# Learned estimates of DFT results (not first-principles results)

With ML-DFT (r2SCAN), we obtain for Ti4Rh5Pt (space group C2/m) a plasma frequency ωp of 2.82 eV.
With ML-DFT (r2SCAN), we obtain for BaMg2Al2N4 (space group Cm, No. 8) (for T = 300 K) a lattice thermal conductivity κl in the absence of isotopic disorder of 13.0 W/mK.